Machine-learning estimates, not calculations

Within ML-estimated r2SCAN+rVV10, Pnma SrNbO3(010) on Pnma LaGaO3(001) (remark: this method failed a lab check: work of separation) is found to have a work of separation W_sep of 2.01 J m⁻².
Within ML-estimated r2SCAN+rVV10, a P4/nmm LaOF(101)/R-3m Ba2NF(0001) junction is found to have a work of separation W_sep of 0.88 J m⁻².
Within ML-estimated r2SCAN+rVV10, P4/mbm Mo3B2(110) on P4/mmm NbRu(101) is found to have a work of separation W_sep of 5.7 J m⁻².
Within ML-estimated r2SCAN+rVV10, a Pnma NiSi(001)/I4/mmm Ca4Bi2O(001) junction (remark: this method failed a lab check: work of separation) is found to have a work of separation W_sep of 1.24 J m⁻².
Within ML-estimated r2SCAN+rVV10, a R-3m Cs2O(10-14)/Fm-3m K2Se(110) junction is found to have a work of separation W_sep of 0.41 J m⁻².
a Fm-3m Pd(111)/P4_2/mnm CoGa3(001) junction was studied in ML-estimated r2SCAN+rVV10, where its work of separation W_sep equals 3.82 J m⁻².
Within ML-estimated r2SCAN+rVV10, an I4/mmm MoSi2(001)/Fm-3m LaMg3(100) junction is found to have a work of separation W_sep of 2.61 J m⁻².
Within ML-estimated r2SCAN+rVV10, an I4/m Ti5Se4(110)/Fm-3m SrCl2(111) junction (remark: this method failed a lab check: work of separation) is found to have a work of separation W_sep of 0.32 J m⁻².
Within ML-estimated r2SCAN+rVV10, a R-3c RhF3(01-12)/Fm-3m HfO2(110) junction is found to have a work of separation W_sep of 1.18 J m⁻².
Im-3m Na(111) on Pm-3m ScAl3(111) was studied in ML-estimated r2SCAN+rVV10, where its work of separation W_sep equals 0.99 J m⁻².
an I4/mcm Ni2B(101)/Pnma Cr3C(001) junction was studied in ML-estimated r2SCAN+rVV10, where its work of separation W_sep equals 5.27 J m⁻².
a P6_3/mmc VP(10-10)/I4_1/amd ZrSiO4(110) junction was studied in ML-estimated r2SCAN+rVV10 (remark: this method failed a lab check: work of separation), where its work of separation W_sep equals 0.41 J m⁻².